Learned estimates of DFT results for known or invented materials (not simulated directly).

With ML-r2SCAN, we obtain for In4AuScRh6Mn4(001) surface in P2_1, no. 4 an E_vac − EF of 4.4 eV. Calculations on thallic phosphate (TlPO4) in Cmcm, no. 63 with ML-r2SCAN+D4 yield a shear modulus G of 36 GPa. Calculations on LaSiIn2 in Pbcm, no. 57 with ML-r2SCAN yield a formation enthalpy of -0.5 eV atom⁻¹. With ML-r2SCAN, we obtain for KSr2Sn3H8Rh in P21/c a CBM effective mass of 0.5 m₀. Calculations on La0.5Bi0.5InO3/Sr0.5Pb0.5ZrO3 on La0.5Bi0.5LuO3(001) with an ML model of a dielectric-dependent hybrid+SOC (remark: this method failed a lab check) yield a conduction band offset Ec(Sr0.5Pb0.5ZrO3) − Ec(La0.5Bi0.5InO3) of 0.6 eV. Calculations on a-SiO2/(Pr,Sc)Ox/a-HfO2 (Pr:Sc = 50:50 in the interlayer) with ML-r2SCAN (remark: a learned potential made the glass; this method failed a lab check; the HfO2 is largely crystalline) yield a threshold voltage shift of -0.40 V. Calculations on the SiS2(010) (Ibam)/ScN(100) (Fm-3m) heterointerface with ML-r2SCAN+rVV10 with HSE06 band edges yield a valence band offset Ev(SiS2) − Ev(ScN) of -2.9 eV. Calculations on PtNa2O2(01-18) surface in R-3m, no. 166 with ML-r2SCAN yield an ionization potential of 2.9 eV. With ML-PBEsol+SOC, we obtain for Mo14W in I4/m, no. 87 a resistivity ρ at 300 K of 7 micro-ohm cm. Calculations on BaRb6Si8O20 in P4/mbm, no. 127 with ML-HSE06 yield an electronic part of the relative permittivity (εel) of 2.3. With ML-r2SCAN and r2SCAN+rVV10, we obtain for SrHg3Te4 in Pmn21 a total (electronic + ionic) dielectric constant of 17. With ML-HSE06, we obtain for an Ag vacancy (V_Ag) in AgSrSb in P6_3/mmc, no. 194 (remark: further charges may be stable) an ε(0/-) − Ev of 0.0 eV.